Properties predicted by machine learning for materials that may not exist (not first-principles results)

With ML-r2SCAN+rVV10, we obtain for ordered Cs2Te0.5S0.5 (space group I-4m2, #119) a CBM effective mass of 0.36 m0.

Calculations on ordered Ba2In7As0.5P6.5 (space group C2/m, #12) with ML-r2SCAN+rVV10 yield a CBM effective mass of 0.34 m0.